# Neural-network predictions for known or invented materials

We ran ML-r2SCAN with HSE06 band edges on a W_Ta center in aluminium tantalate (AlTaO4) in C2/m (in the growth that favours it most) (remark: further charges may be stable) and found that its defect formation energy at mid-gap is -0.13 eV.
When Mo on V's site in V2O5 in Pnma is calculated with an ML model of the study of a defect (r2SCAN+rVV10, against HSE06's band edges) (remark: further charges may be stable), the defect formation energy for a midgap Fermi level, minimized over the allowed atomic chemical potentials is -0.82 eV.
We ran ML-r2SCAN with HSE06 band edges on a Br_O center in MnFeTeO6 in P321 (in the growth that favours it most) (remark: further charges may be stable) and found that its defect formation energy at mid-gap is 2.66 eV.
We ran ML-r2SCAN+rVV10 with HSE06 band edges on an Al_Sn center in Pr2SnSi2Se8 in Imm2 (in the growth that favours it most) (remark: further charges may be stable) and found that its defect formation energy at mid-gap is 1.01 eV.
We ran ML-r2SCAN with HSE06 band edges on a P_Si center in beta-silicon triboride (in the growth that favours it most) (remark: further charges may be stable) and found that its defect formation energy at mid-gap is 0.90 eV.
When a V_Hf center in HfCO4 in I41/amd (in the growth that favours it most) is calculated with ML-r2SCAN with HSE06 band edges (remark: further charges may be stable), the defect formation energy at mid-gap is 2.91 eV.
We ran ML-r2SCAN with HSE06 band edges on a F_O center in LiY(SO4)2 in Cm (in the growth that favours it most) (remark: further charges may be stable) and found that its defect formation energy at mid-gap is 1.34 eV.
We ran an ML model of the study of a defect (r2SCAN, against HSE06's band edges) on a K_i center in RaCeO3 in Imma (remark: further charges may be stable) and found that its defect formation energy for a midgap Fermi level, minimized over the allowed atomic chemical potentials is 1.87 eV.
We ran ML-r2SCAN with HSE06 band edges on a Si_Ga center in GaAl3P4 in P-43m (in the growth that favours it most) (remark: further charges may be stable) and found that its defect formation energy at mid-gap is -0.09 eV.
We ran ML-r2SCAN with HSE06 band edges on a Sb_Te center in SrGeTeO6 in P312 (in the growth that favours it most) (remark: further charges may be stable) and found that its defect formation energy at mid-gap is 1.03 eV.
We ran ML-r2SCAN+rVV10 with HSE06 band edges on a P_Te center in Rb2Te3 in Pnma (in the growth that favours it most) (remark: further charges may be stable) and found that its defect formation energy at mid-gap is 0.87 eV.
We ran an ML model of the study of a defect (r2SCAN, against HSE06's band edges) on a Li_i center in Sr4Sn4O11 in P1 (remark: further charges may be stable) and found that its defect formation energy for a midgap Fermi level, minimized over the allowed atomic chemical potentials is 1.71 eV.
When interstitial H in Mn2HgGeS4 in Pmn21 is calculated with an ML model of the study of a defect (r2SCAN, against HSE06's band edges) (remark: further charges may be stable), the defect formation energy for a midgap Fermi level, minimized over the allowed atomic chemical potentials is 1.25 eV.
When Ag vacancy in K3AgSn3Bi2S3Cl10 in P21 (in the growth that favours it most) is calculated with ML-r2SCAN+rVV10 with HSE06 band edges (remark: further charges may be stable), the defect formation energy at mid-gap is 0.08 eV.
We ran ML-r2SCAN with HSE06 band edges on a Fe_i center in LaP3S6 in Pm (in the growth that favours it most) (remark: further charges may be stable) and found that its defect formation energy at mid-gap is 1.44 eV.
When a Se_i center in Mg12Cd7Se17S in I-4 (in the growth that favours it most) is calculated with ML-r2SCAN+rVV10 with HSE06 band edges (remark: further charges may be stable), the defect formation energy at mid-gap is 1.49 eV.
We ran an ML model of the study of a defect (r2SCAN, against HSE06's band edges) on an Y_Ca center in calcium tellurite (CaTeO3) in P21 (remark: further charges may be stable) and found that its defect formation energy for a midgap Fermi level, minimized over the allowed atomic chemical potentials is 0.38 eV.
When F on Te's site in ZnTe in P63mc (in the growth that favours it most) is calculated with ML-r2SCAN+rVV10 with HSE06 band edges (remark: further charges may be stable), the defect formation energy at mid-gap is 1.98 eV.
When a Zr_Sr center in BaSr3O4 in Cmmm (in the growth that favours it most) is calculated with ML-r2SCAN with HSE06 band edges (remark: further charges may be stable), the defect formation energy at mid-gap is -2.01 eV.
We ran ML-r2SCAN with HSE06 band edges on a V_S center in BaGeSO6 in P312 (in the growth that favours it most) (remark: further charges may be stable) and found that its defect formation energy at mid-gap is 6.93 eV.
We ran ML-r2SCAN with HSE06 band edges on interstitial Te in Ga2Te3 in P61 (in the growth that favours it most) (remark: further charges may be stable) and found that its defect formation energy at mid-gap is 1.64 eV.
When a V_N center in Sr2O(PdN2) in R-3m (in the growth that favours it most) is calculated with ML-r2SCAN with HSE06 band edges (remark: further charges may be stable), the defect formation energy at mid-gap is 1.26 eV.
When a Co_Sb center in antimony tritelluride (Sb2Te3) in P2 (in the growth that favours it most) is calculated with ML-r2SCAN+rVV10 with HSE06 band edges (remark: further charges may be stable), the defect formation energy at mid-gap is 1.03 eV.
We ran ML-r2SCAN with HSE06 band edges on Ba on Y's site in Y2Hf2O5S2 in I4/mmm (in the growth that favours it most) (remark: further charges may be stable) and found that its defect formation energy at mid-gap is 0.78 eV.
We ran ML-r2SCAN+rVV10 with HSE06 band edges on Li on Mg's site in MgMoTeO6 in P21212 (in the growth that favours it most) (remark: further charges may be stable) and found that its defect formation energy at mid-gap is 0.51 eV.
We ran ML-r2SCAN with HSE06 band edges on interstitial Sb in Ca2Sb2O7 in Imma (in the growth that favours it most) (remark: further charges may be stable) and found that its defect formation energy at mid-gap is 2.88 eV.
We ran ML-r2SCAN with HSE06 band edges on an O_i center in stannic oxide (SnO2) in P21/c (in the growth that favours it most) (remark: further charges may be stable) and found that its defect formation energy at mid-gap is 3.72 eV.
When Mg on Sc's site in Sc6WO12 in R-3 (in the growth that favours it most) is calculated with ML-r2SCAN with HSE06 band edges (remark: further charges may be stable), the defect formation energy at mid-gap is 0.39 eV.
We ran ML-r2SCAN+rVV10 with HSE06 band edges on an As_i center in CuAsS3 in R-3 (in the growth that favours it most) (remark: further charges may be stable) and found that its defect formation energy at mid-gap is 1.44 eV.
We ran ML-r2SCAN with HSE06 band edges on a V_Sn center in SnGe2F8 in C2/m (in the growth that favours it most) (remark: further charges may be stable) and found that its defect formation energy at mid-gap is 1.48 eV.
We ran ML-r2SCAN with HSE06 band edges on a V_Zn center in Zn2CdCu6Ge3Se12 in P-1 (in the growth that favours it most) (remark: further charges may be stable) and found that its defect formation energy at mid-gap is 0.74 eV.
When a Cl_O center in GeSiO4 in P3121 (in the growth that favours it most) is calculated with ML-r2SCAN with HSE06 band edges (remark: further charges may be stable), the defect formation energy at mid-gap is 1.53 eV.